Task: estimate the ML-r²SCAN with hybrid band edges result for amorphous Ba0.6La0.4O1.2 on GaN (remark: a learned potential made the glass; this method failed a lab check).
Answer: electron barrier 1.09 eV

Q: What does ML-HSE06 give for I3 In2 P1 (C2/m, No. 12)?
A: The electronic permittivity is 6.28.

Task: estimate the ML-r²SCAN+U result for Co1 O6 Te1 Ti1 (P-31c, No. 163) (300 K).
Answer: isotopically pure lattice thermal conductivity 6.5 W/(m K)

Q: What does ML-r²SCAN+rVV10 with HSE06 band edges give for the In(101)/GaTe monolayer junction (remark: this method failed a lab check)?
A: The electron barrier is 0.41 eV.